Approximate values from a learned model for materials that may not exist (not simulated directly).

Dy6Lu3ScGa6O24 (space group I4_1/acd) by ML-r2SCAN+rVV10, averaged at 300 K -> average hole effective mass 3.3 m_e
PbTi0.5Ge0.5O3/Ba0.5Sr0.5GeO3 on K0.5Ag0.5TaO3(001) by an ML model of a dielectric-dependent hybrid + spin-orbit coupling (remark: this method failed a lab check) -> band offset CBM(Ba0.5Sr0.5GeO3) − CBM(PbTi0.5Ge0.5O3) -2.37 eV
BaYInSe3 (space group Cmcm), In_i diffusion, ion charge: 1, path: the easiest by ML-HSE06 on a learned potential's paths -> E_mig 0.37 eV
AgZn3GaS5 (space group P1), (001) surface by ML-DFT-r2SCAN -> surface formation energy 0.47 J/m²
Ca5GeS8 (space group I-4) by ML-DFT-r2SCAN (remark: without LO-TO splitting) -> highest Γ-point phonon frequency 377 cm⁻¹
YGa2 on Si(110), with segregated P by ML-DFT-r2SCAN -> interface energy per unit area 0.48 J/m²
titanium(10-10)/calcium zirconate (010), fit 2 by ML-r2SCAN+rVV10 with HSE06 band edges (remark: this method failed a lab check) -> Schottky barrier Φ_n 1.29 eV
Cs2MnCl5 (space group I4mm), (1 0 0) face, from the bulk band edges by ML-DFT-HSE06 -> ionisation energy 6.85 eV
Sr2BeIrO6 (space group P63mc), (10-10) surface by ML-DFT-r2SCAN -> surface formation energy 0.92 J/m²
Ti4ZnAl11 (space group P4mm), (113) surface by ML-DFT-r2SCAN -> surface formation energy 1.61 J/m²
Ga4GeSe4 (space group Pa-3), (111) surface by ML-DFT-r2SCAN -> ionisation energy 5.77 eV
TiCu4Sn2Hg3O9 (space group P1) by ML-r2SCAN+rVV10 -> formation energy per atom -1.33 eV atom⁻¹
MoCo2Nb4 (space group Immm) by ML-DFT-r2SCAN -> bulk modulus 200 GPa
CaGeO3 (space group I41/a), Rh on Ge's site by ML-r2SCAN with HSE06 band edges (remark: further charges may be stable) -> charge-state transition level (1+/0) referenced to the VBM 1.91 eV
YGaO3/KTa0.5Nb0.5O3 on Ba0.5Pb0.5Hf0.25Sn0.75O3(001) by an ML model of a dielectric-dependent hybrid + spin-orbit coupling (remark: this method failed a lab check) -> band offset VBM(YGaO3) − VBM(KTa0.5Nb0.5O3) -0.20 eV
Ti with Mn in solid solution (600 K) by ML-DFT-r2SCAN -> free energy of grain boundary segregation -0.17 eV